Si0.8125Ge0.125Sn0.0625/Ge0.75Si0.25 interface, strained to InP (001) | ML-HSE06 + spin-orbit coupling (remark: this method failed a lab check) | conduction-band offset (Si0.25Ge0.75 minus Si0.8125Ge0.125Sn0.0625) 0.3 eV
amorphous Si5Se11Te84 | ML-HSE06 (remark: a learned potential made the glass) | predicted Eg excluding tail states 1.2 eV
HfPtW [Pnma], V_W^{×}, tungsten chemical potential at its upper limit | ML-r2SCAN | ΔEf 2.2 eV
LiSr2(SeO4)2(OH) [P-1] | ML-r2SCAN | formation energy per atom -1.8 eV per atom
Ccce AuSn4(110) on F-43m GaSb(110) | ML-r2SCAN+rVV10 with HSE06 band edges (remark: this method failed a lab check) | n-type Schottky barrier 0.6 eV
Mn2NiSnGe2TeO13 [R-3] | ML-r2SCAN+U and HSE06 | total (electronic + ionic) dielectric constant 13
amorphous Hf0.9Zr0.1O2 on Si3Ge | ML-r2SCAN with hybrid band edges (remark: a learned potential made the glass; this method failed a lab check) | CBO (Hf0.9Zr0.1O2 relative to Si3Ge) 1.8 eV
SrCu2Se2 [I41/amd], (101) slab, from the bulk band edges | ML-r2SCAN | E_vac − E_VBM 4.5 eV